{"formula": "BP(001) contacted by Hf4CuSi4", "xc": "ML-DFT (r2SCAN)", "specific interface energy γi [J/m²]": 1.25}
{"formula": "Ga2AlSb3", "sg": "I-4m2", "case": "Au on Al's site", "xc": "ML-r²SCAN+rVV10 with HSE06 band edges", "remark": "further charges may be stable", "acceptor level (-/0) above Ev [eV]": 0.16}
{"formula": "Cr(110)–1L-WSe2 interface", "xc": "ML-r²SCAN+rVV10 with HSE06 band edges", "remark": "this method failed a lab check", "Ec − EF at the interface [eV]": 0.79}
{"formula": "Mo(110)–1L-SnSe interface", "xc": "ML-r²SCAN+rVV10", "unrelaxed separation energy per unit area [J/m²]": 3.83}
{"formula": "In3Mg", "sg": "Cmce, No. 64", "xc": "ML-DFT (r2SCAN)", "estimated VBM–CBM gap [eV]": 0.00}
{"formula": "SrYNiCuGe2N2", "sg": "Pmm2", "xc": "ML-DFT (PBEsol)", "G [GPa]": 58}
{"formula": "Fe2B4Sb3O13", "sg": "R3, No. 146", "xc": "ML-r²SCAN+U, with PBEsol+U's ε∞", "static k value": 12.7}
{"formula": "IrCoFeHfBa", "sg": "R3m, No. 160", "xc": "ML-DFT (r2SCAN)", "estimated VBM–CBM gap [eV]": 0.00}